Machine-learning estimates, not calculations

estimated r2SCAN+rVV10 gives the orthorhombic Mo2C(111)/orthorhombic Cu2GeTe3(010) interface a work of separation per unit area of 2.22 J m-2.
estimated r2SCAN+rVV10 predicts that the C15 YNi2(100)/δ-NbN(100) interface has a work of separation per unit area of 2.46 J m-2.